Estimated by a model fitted to DFT

Pd(001) on TiC(110) (rock salt structure) was studied in ML-predicted r2SCAN+rVV10 (remark: this method has passed no lab check, and failed one on pairs that react), where its work of separation W$_{sep}$ equals 4.3 J m⁻².
the tantalum (110)–Sr-terminated SrVO$_3$ (001) interface was studied in ML-predicted r2SCAN+rVV10 (remark: this method has passed no lab check, and failed one on pairs that react), where its work of separation W$_{sep}$ equals 1.8 J m⁻².
a hexagonal zirconium (0001)/orthorhombic strontium zinc oxide (001) stack was studied in ML-predicted r2SCAN+rVV10 (remark: this method failed a lab check: work of separation), where its work of separation W$_{sep}$ equals 4 J m⁻².
Within ML-predicted r2SCAN+rVV10, a cubic pyrochlore calcium pyroniobate (110)/orthorhombic Y$_3$TaO$_7$ (100) stack is found to have a work of separation W$_{sep}$ of 2.5 J m⁻².
an orthorhombic Pd$_3$S (110)/face-centered cubic gold (110) stack was studied in ML-predicted r2SCAN+rVV10, where its work of separation W$_{sep}$ equals 2.4 J m⁻².
Within ML-predicted r2SCAN+rVV10, the CuZn (110)–titanium nitride (110) interface (remark: this method has passed no lab check, and failed one on pairs that react) is found to have a work of separation W$_{sep}$ of 2.8 J m⁻².
Within ML-predicted r2SCAN+rVV10, a cubic barium stannate (100)/orthorhombic bismuth indate (010) stack is found to have a work of separation W$_{sep}$ of 1.4 J m⁻².
Within ML-predicted r2SCAN+rVV10, P6/mmm SrAg5(0001) on P-3m1 TiTe2(0001) is found to have a work of separation W$_{sep}$ of 1.1 J m⁻².